These calculated values have been blurred a little, so none is exact

Calculations on a complex of Nb replacing a Hf atom and substitutional Sr on the Hf sublattice in monoclinic HfO2 (space group P21/c) with approximate HSE06 yield a transition level above valence band (-2/-3) of 5.03 eV.

Calculations on the nearest-neighbour configuration of F substituting for S and the Cl-on-S substitution in bulk 2H-MoS2 with approximate HSE06 yield a 0/-1 level relative to the VBM of 1.28 eV.